Machine-learning estimates, not calculations

When a Na(110) coating on Si-terminated La2SiO5(010) is calculated with ML-r²SCAN+rVV10 (remark: this method failed a lab check: a work of adhesion's change between two substrates), the work of separation W_sep is 0.62 J/m2.
When DyH2(111) (Fm-3m) on a WC(10-11) (P-6m2) substrate is calculated with ML-r²SCAN+rVV10, the work of separation W_sep is 2.72 J/m2.
We ran ML-r²SCAN+rVV10 on ZnSe2(110) (Pa-3) on a Zn2SnO4(100) (Imma) [spinel (110)] substrate and found that its work of separation W_sep is 1.21 J/m2.
We ran ML-r²SCAN+rVV10 on a Sr(111) coating on Y-terminated YB2(0001) (remark: this method has passed no lab check, and failed one on pairs that react) and found that its work of separation W_sep is 1.1 J/m2.
We ran ML-r²SCAN+rVV10 on Fd-3m LuRh2(110) on P63/mmc Ti3AlC2(0001) and found that its work of separation W_sep is 4.58 J/m2.
We ran ML-r²SCAN+rVV10 on Cmcm La3TaO7(001) on F-43m GaN(110) and found that its work of separation W_sep is 1.57 J/m2.
When P63mc MoN(11-20) on Fd-3m Ge(110) is calculated with ML-r²SCAN+rVV10 (remark: this method failed a lab check: work of separation), the work of separation W_sep is 2.3 J/m2.
When Fd-3m Bi2Ir2O7(110) on Fd-3m Ca2Nb2O7(110) is calculated with ML-r²SCAN+rVV10 (remark: this method failed a lab check: work of separation), the work of separation W_sep is 2.39 J/m2.
We ran ML-r²SCAN+rVV10 on a CuPd(110) coating on quartz-type GeO2(0001) (remark: this method failed a lab check: a work of adhesion's change between two substrates) and found that its work of separation W_sep is 0.56 J/m2.
When P63/m Nb3Se4(11-20) on P63/mmc Be(0001) is calculated with ML-r²SCAN+rVV10, the work of separation W_sep is 0.81 J/m2.
We ran ML-r²SCAN+rVV10 on P-3m1 Sm2O2Se(01-11) on F-43m GaAs(100) and found that its work of separation W_sep is 0.72 J/m2.
We ran ML-r²SCAN+rVV10 on HfGe2(010) (Cmcm) on a MgF2(100) (P42/mnm) substrate (remark: this method failed a lab check: work of separation) and found that its work of separation W_sep is 0.79 J/m2.